ML-r²SCAN+rVV10 predicts that a (010) slab of monoclinic AgIn₃Na₂P₆S₁₈ (Cc) has an E_vac − E_VBM of 5.77 eV.
ML-DFT (r2SCAN) gives a (101̄0) slab of hexagonal C₂MnW₂Zn (P6₃/mmc) a work function of 4.47 eV.
ML-r²SCAN with HSE06 band edges predicts that β-Ga₂O₃(2̄01) covered by Y₅Ge₃ (remark: this method failed a lab check) has a barrier height Φ_Bn of -0.24 eV.
ML-DFT (r2SCAN) gives Al as a dilute alloying solute in W a ΔH_sol (elemental solute reference) of 0.02 eV.